Rough figures, taken from calculations and perturbed at random.

For crystalline Zr3W in contact with a-Al2O3 (remark: a learned potential made the glass), the unrelaxed interfacial separation energy per unit area expected from approximate DFT-r2SCAN is about 3.3 J/m².
Next is monolayer MoSSe (S side down) on Pt(110), where approximate r²SCAN+rVV10 puts the unrelaxed separation energy per unit area at about 1.76 J/m².
For largely disordered LuTi in contact with a-ZrO2, interfacial oxygen 4.5 nm⁻² (remark: a learned potential made the glass), the unrelaxed interfacial separation energy per unit area expected from approximate DFT-r2SCAN is 4.4 J/m².
The unrelaxed separation energy per unit area for monolayer SnSe2 on NiAl(110) (remark: the sheet didn't stay whole), according to approximate r²SCAN+rVV10, is about 3.96 J/m².
The approximate r²SCAN+rVV10 data give the unrelaxed separation energy per unit area for monolayer TiS3 on Os(0001) (remark: the sheet didn't stay whole) as 3.22 J/m².
The approximate DFT-r2SCAN number for the unrelaxed interfacial separation energy per unit area of crystalline Hf3TaC4 in contact with a-HfO2, interfacial oxygen 7 nm⁻² (remark: a learned potential made the glass) is 2.40 J/m².
Question: For crystalline Hf3Al in contact with a-HfSiO4, interfacial oxygen 2 nm⁻² (remark: a learned potential made the glass), what is the unrelaxed interfacial separation energy per unit area in approximate DFT-r2SCAN? Answer: about 3.0 J/m².
According to approximate r²SCAN+rVV10, the unrelaxed separation energy per unit area for ML MoSSe (Se side down) on a Sc(0001) electrode equals about 2.27 J/m².
The entry for crystalline Ni on amorphous Al2O3 with 7 O/nm² between them (remark: a learned potential made the glass) records the approximate DFT-r2SCAN unrelaxed interfacial separation energy per unit area as 2.33 J/m².
With exchange and correlation described by approximate DFT-r2SCAN, the unrelaxed interfacial separation energy per unit area for Ir3Sb in contact with a-HfSiO4 (remark: a learned potential made the glass) is 0.01 J/m².
Modelling ML PdS2 on a PtTe2 electrode with approximate r²SCAN+rVV10, one finds that the unrelaxed separation energy per unit area is 0.11 J/m².
As for IrTa in contact with a-ZrO2 (remark: a learned potential made the glass), the unrelaxed interfacial separation energy per unit area with approximate DFT-r2SCAN comes out at 3.1 J/m².
In the approximate DFT-r2SCAN description of largely disordered Tl3Nb in contact with a-HfO2, interfacial oxygen 2 nm⁻² (remark: a learned potential made the glass), the unrelaxed interfacial separation energy per unit area is about 2.0 J/m².
Approximate DFT-r2SCAN puts the unrelaxed interfacial separation energy per unit area for Ti in contact with a-Al2O3 (remark: a learned potential made the glass) at 3.97 J/m².
Applied to Rh3Nb in contact with a-HfSiO4 (remark: a learned potential made the glass), approximate DFT-r2SCAN gives the unrelaxed interfacial separation energy per unit area as 1.4 J/m².
The unrelaxed interfacial separation energy per unit area obtained with approximate DFT-r2SCAN for crystalline AgRh in contact with a-HfO2 (remark: a learned potential made the glass) is about 1.23 J/m².
The approximate DFT-r2SCAN number for the unrelaxed interfacial separation energy per unit area of Ti3La in contact with a-SiO2 (remark: a learned potential made the glass) is 2.4 J/m².
Approximate DFT-r2SCAN unrelaxed interfacial separation energy per unit area for crystalline Nb in contact with a-Al2O3, interfacial oxygen 2 nm⁻² (remark: a learned potential made the glass): about 1.99 J/m².
